Estimates, from a fitted model

# ML-estimated static permittivity; ML-estimated bandgap [eV]
Sr10Ga6MoBr6O19, 10.4 3.62
Ti(WO4)2, 14.2 3.44
Ca2NdTaO6, 26.8 4.50
GaH14I2Br3O12, 6.5 3.85
orthorhombic Cl10ORb4Ru2 (Pbca), 7.7 1.33
Sr0.43Ca0.57MnO3, 37.1 1.46
Mn3Tl18Sn2S16, 26.7 1.45
ScRhS3, 17.4 0.98
Na8Zr3Si5O20, 9.1 5.90
PbSn0.73Ti0.27O3, 235 3.40
Ca4ErAl3O10, 11.8 6.41
IF3, 5.3 3.13
Ca5V2Nb2O15, 13.5 3.29
K4CdSb2, 8.8 1.26
Yb2Al2Cr2S9, 13.8 1.44
Al0.96In0.04P, 9.9 2.48
Ce0.6Nd0.4TaTiO6, 43.1 2.56
tetragonal Zn3O4 (P4_2/mbc), 9.2 2.95
Ca(BrO3)2, 6.8 5.44
Rb6La2Nd6N3Cl21, 9.4 4.11
Sr4YB3O10, 10.5 6.01
Na2SrNb2O7, 42.3 3.44
K7Mn4Cl15, 6.6 5.01
Pr0.91Ca0.09MnO3, 18.5 1.21
Ti0.2375Ho0.0125Zr0.25Hf0.25Sn0.25O2, 26.6 3.68
FeNiO2, 12.7 2.46
Na2Zn2Si2Te2O13, 9.5 4.51
SrHf(VO4)2, 12.3 2.99
PbSn0.49Ti0.51O3, 802 3.22
Ba2YNb0.95Ru0.05Ce0.016O6.032, 38.5 2.61
CoCS3, 9.4 2.04
NdTaAu6O13, 12.3 1.81